Surrogate-model predictions

1. Zr(0001) on a ZrO2(101) (tetragonal zirconia structure) substrate: ML-predicted r2SCAN+rVV10 (remark: this method failed a lab check: a work of adhesion's change between two substrates) work of interfacial separation per unit area 2.23 J/m2
2. P4mm PbTiO3(100) on F-43m TiCoSb(110): ML-predicted r2SCAN+rVV10 interface separation energy 1.75 J/m2
3. Bi2OS2(001) (P4/nmm)/RbH(100) (Fm-3m) interface: ML-predicted r2SCAN+rVV10 interface separation energy 0.24 J/m2
4. Pm-3m LaMg(100) on Ccce AuSn4(010): ML-predicted r2SCAN+rVV10 interface separation energy 2.2 J/m2
5. Cmcm NiB(010) on R-3m CaCN2(01-12): ML-predicted r2SCAN+rVV10 (remark: this method failed a lab check: work of separation) interface separation energy 0.76 J/m2
6. Ba2ZrS4(001) (I4/mmm)/RbF(100) (Fm-3m) interface: ML-predicted r2SCAN+rVV10 interface separation energy 0.35 J/m2
7. P63/mcm Zr5Al3C(0001) on F-43m GaAs(111)A: ML-predicted r2SCAN+rVV10 (remark: this method failed a lab check: work of separation) interface separation energy 2.87 J/m2
8. NbSi2(0001) (P6222)/SrMg2N2(0001) (P-3m1) interface: ML-predicted r2SCAN+rVV10 (remark: this method failed a lab check: work of separation) interface separation energy 1.59 J/m2
9. K3As(0001) (P63/mmc)/TiS2(0001) (P-3m1) interface: ML-predicted r2SCAN+rVV10 interface separation energy 0.79 J/m2
10. Hf2S(0001) (P63/mmc)/Co(0001) (P63/mmc) interface: ML-predicted r2SCAN+rVV10 interface separation energy 4.49 J/m2
11. Pm-3m CsCl(110) on P63/mmc AgAlO2(10-10): ML-predicted r2SCAN+rVV10 interface separation energy 0.44 J/m2
12. Fm-3m Pb(100) on Pm-3m NiAl(110): ML-predicted r2SCAN+rVV10 interface separation energy 1.55 J/m2
13. LaSn3(111) (Pm-3m)/SrZnO2(001) (Pnma) interface: ML-predicted r2SCAN+rVV10 (remark: this method failed a lab check: work of separation) interface separation energy 1.6 J/m2
14. Co2B(110) (I4/mcm)/Lu(0001) (P63/mmc) interface: ML-predicted r2SCAN+rVV10 interface separation energy 4.55 J/m2
15. WN(10-10) (P-6m2)/LaCd(111) (Pm-3m) interface: ML-predicted r2SCAN+rVV10 interface separation energy 2.15 J/m2
16. W2B(001) (I4/mcm)/YN(100) (Fm-3m) interface: ML-predicted r2SCAN+rVV10 (remark: this method failed a lab check: work of separation) interface separation energy 2.66 J/m2
17. Ac(110) (Fm-3m)/BaNb4O6(001) (P4/mmm) interface: ML-predicted r2SCAN+rVV10 interface separation energy 2.26 J/m2
18. Pt(001) on SrVO3(110) (cubic perovskite structure): ML-predicted r2SCAN+rVV10 (remark: this method has passed no lab check, and failed one on pairs that react) work of interfacial separation per unit area 1.47 J/m2
19. Sb2TeSe2(0001) (R3m)/YN(100) (Fm-3m) interface: ML-predicted r2SCAN+rVV10 interface separation energy 0.55 J/m2
20. CuZn(110) on a ZrSiO4(100) (zircon type) substrate: ML-predicted r2SCAN+rVV10 (remark: this method failed a lab check: a work of adhesion's change between two substrates) work of interfacial separation per unit area 0.76 J/m2
21. TbMg(100) (Pm-3m)/CuAlSe2(110) (I-42d) interface: ML-predicted r2SCAN+rVV10 (remark: this method failed a lab check: work of separation) interface separation energy 2.24 J/m2
22. WC(10-10) (P-6m2)/BeTe(100) (F-43m) interface: ML-predicted r2SCAN+rVV10 (remark: this method failed a lab check: work of separation) interface separation energy 1.5 J/m2
23. Co2Si(100) (Pnma)/WB2(0001) (P63/mmc) interface: ML-predicted r2SCAN+rVV10 interface separation energy 5.57 J/m2
24. SrTiO3(110) (Pm-3m)/CsICl2(01-12) (R-3m) interface: ML-predicted r2SCAN+rVV10 interface separation energy 0.42 J/m2